These calculated values have been blurred a little, so none is exact

According to approximate r2SCAN, migration of interstitial P in BeO (P63mc) (wurtzite, charge -1) has an energy barrier for diffusion (excluding formation) (in all three dimensions) of 0.69 eV. According to approximate r2SCAN, interstitial Au diffusion in BN (P63/mmc) (hexagonal, charge -1) has a rate-limiting migration barrier (within the (0 0 1) plane) of 0.45 eV.